Ti4IrAl3 in No. 89 by ML-r²SCAN → K 142 GPa
La2ZrN2S2 in No. 139 by ML-r²SCAN → K 115 GPa
C22H24Cl2O6 in No. 2 by ML-r²SCAN+rVV10 → K 10 GPa
Y5InO4 in No. 87 by ML-r²SCAN+rVV10 → K 110 GPa
Ti12Ga3Ge in No. 187 by ML-r²SCAN → K 122 GPa
HfY2Co2 in No. 127 by ML-r²SCAN → K 76 GPa
BeSb2 in Fddd by ML-r²SCAN → K 53 GPa
boron (B) in No. 194 by ML-r²SCAN → K 217 GPa
La3Ni7Ge in Pn-3m by ML-r²SCAN → K 101 GPa
Ca4Tl8Co6GeRh2W2 in No. 59 by ML-r²SCAN → K 69 GPa
La6SnAs2S3 in No. 12 by ML-r²SCAN+rVV10 → K 71 GPa
V8Ta in No. 83 by ML-r²SCAN → K 161 GPa
In2Ga3N5 in P21 by ML-r²SCAN → K 168 GPa
BaSr3Nb4O14 in No. 1 by ML-r²SCAN → K 115 GPa
Mg4Nb2Al3Sn3 in No. 194 by ML-r²SCAN → K 81 GPa
SrMnGa2Si in No. 44 by ML-r²SCAN → K 63 GPa
CdSnIrS4 in No. 74 by ML-r²SCAN → K 80 GPa
BaIr2Al in No. 59 by ML-r²SCAN → K 77 GPa
Lu2Zr11C12 in P-1 by ML-r²SCAN → K 202 GPa
TiW3(VO4)6 in No. 1 by ML-r²SCAN+U → K 76 GPa
Sc4RuIr2 in No. 166 by ML-r²SCAN → K 130 GPa
BaGe6P8 in No. 44 by ML-r²SCAN → K 52 GPa
nickel metasilicate (NiSiO3) in No. 15 by ML-r²SCAN+U → K 125 GPa
Sr2Ir2Ge in No. 43 by ML-r²SCAN → K 85 GPa
Zr5In3Ga in No. 193 by ML-r²SCAN → K 102 GPa
AgCuIn2S4 in No. 82 by ML-r²SCAN → K 67 GPa
Mo3Se2S4 in No. 187 by ML-r²SCAN+rVV10 → K 36 GPa
Ra5Y8Mn4O21 in I4/m by ML-r²SCAN+U → K 120 GPa
Nb2Si3 in No. 44 by ML-r²SCAN → K 177 GPa
Hf2O2(SO4) in No. 15 by ML-r²SCAN → K 151 GPa
Zr21V9Te14S15 in R-3m by ML-r²SCAN → K 82 GPa
CrNi6Sn in No. 123 by ML-r²SCAN → K 189 GPa